Surrogate-model predictions

At the estimated r2SCAN+rVV10 level, the Li(110)/YOF(0001) interface (remark: this method failed a lab check: a work of adhesion's change between two substrates) shows a work of separation W_sep of 0.69 J m-2.
According to estimated r2SCAN+rVV10, Ru2B3(10-10) [P63/mmc]/AgCoO2(10-10) [P63/mmc] (remark: this method failed a lab check: work of separation) has a work of separation W_sep of 3.24 J m-2.